{"compound": "Mo15Ti", "space_group": "Pm-3m, cubic", "method": "ML-r²SCAN", "universal anisotropy index": 0.33}
{"compound": "Ba4CuPd", "space_group": "P2/m, monoclinic", "method": "ML-r2SCAN+rVV10", "universal anisotropy index": 1.04}